Approximate values: calculated results with some random noise added.

Result for an arsenic–carbon defect pair (As_B–C_As) in c-BAs (remark: As_B–C_As(0) can rearrange into a lower defect; As_B–C_As can rearrange into a lower defect), approximate DFT-HSE06 level, pairing energy (neutral defects, energy cost of separating the pair): about 2.93 eV.
According to approximate DFT-HSE06, the metastable (-/0) defect level below the bottom of the conduction band for F on O's site next to Mg on Ti's site in anatase TiO2 (I41/amd) equals about 2.02 eV.
For a system consisting of carbon substituted for antimony at the interface of InAs grown on GaSb(001) (impurity sheet density 1.33×10¹⁴ cm⁻²), the approximate DFT-r2SCAN energy on the Sb site in the first atomic layer of GaSb relative to the main interface site is -0.05 eV.
At the approximate DFT-r2SCAN level, the upper limit of the migration energy for three-dimensional diffusion for Sbᵢ migration in hexagonal La₂O₃ (+5 charge state) is 2.79 eV.
Our approximate DFT-HSE06 estimate of the conduction band offset ΔEc (positive if lower in GaAs) for the interface of Al0.5Ga0.5As on GaAs(001) is about 0.2 eV.
The approximate r2SCAN (VASP, relaxed, force limit: 0.01, spin orbit: False) number for the impurity segregation energy from the bulk of the sulfur impurity in a cavity of the amorphous Hf₀.₅₀Si₀.₅₀ overlayer at its contact with the silicon substrate (site 3, neighbouring 1 Hf and 5 Si, sample 4) is about -2.4 eV.
Checked the approximate r2SCAN+rVV10 with HSE06 band edges conduction band offset ΔEc (positive if lower in LaOCl) for Pnma LaLuO3(001) on P4/nmm LaOCl(001) and got about 1.9 eV.
The approximate r2SCAN+rVV10 data give the work of adhesion W_adh for rigid separation for monolayer BiOI on Re(0001) as 1.10 J m⁻².
With the approximate DFT-HSE06 functional, the metastable (-/0) defect level below the bottom of the conduction band for a tungsten–vacancy defect pair (W_Hf–V_Zr) in monoclinic HfZrO₄ (No. 7, ordered alloy) (remark: a level of W_Hf–v_Zr may be missing) works out to 3.46 eV.
Estimated ΔEm for migration in the (0 0 1) plane for Brᵢ migration in ZnO (+1 charge state) (remark: In r2SCAN a form with the displaced host atom further from the guest, or the host further rearranged, lies up to 0.2 eV below the lowest compact form) (approximate DFT-r2SCAN): about 0.40 eV.
Using approximate DFT-r2SCAN, we find that the (-/0) defect level above the top of the valence band for a lithium substitutional on gallium in monoclinic Ga₂O₃ is about 0.5 eV.
Density functional theory with approximate PBE0 puts the (4+/5+) defect level above the top of the valence band for a nitrogen–tungsten defect pair (N_O–W_In) in bixbyite In₂O₃ (No. 206) (remark: the host may rearrange around N_O–W_In(+5); N_O–W_In(+5) may not be converged) at about 0.4 eV.
The approximate r2SCAN+rVV10 with HSE06 band edges number for the conduction band offset ΔEc (positive if lower in Bi₂Te₂Se) of monolayer lead iodide stacked on monolayer Bi₂Te₂Se is 0.20 eV.
The metastable (0/+) defect level above the top of the valence band obtained with approximate DFT-r2SCAN for a magnesium–vacancy defect pair (Mg_Ga–V_N) in GaN is 0.5 eV.
In the case of a chlorine–oxygen defect pair (Cl_Se–O_Se) in 2H-WSe₂, the pairing energy (neutral defects, energy cost of separating the pair) from approximate DFT-HSE06 is about 0.7 eV.
Applied to an amorphous La₀.₆Be₀.₄O₁.₃/gallium nitride gate stack (remark: a learned potential made the glass), approximate r2SCAN with hybrid band edges gives the valence band offset (barrier for holes) as about 0.96 eV.
